formula  symmetry  method  result
RbCdRhCl6  P312  ML-r²SCAN + SOC  conduction-band spin splitting 7 meV
Tl8Mn2Zr3K12O25  C2, no. 5  ML-DFT-r2SCAN  maximum spin moment within an atomic sphere 3.0 μB